Surrogate-model predictions

surrogate r²SCAN+rVV10 predicts that an AgSbF6(100) (Ia-3)/KCl(100) (Fm-3m) junction has a work of separation of 0.5 J/m².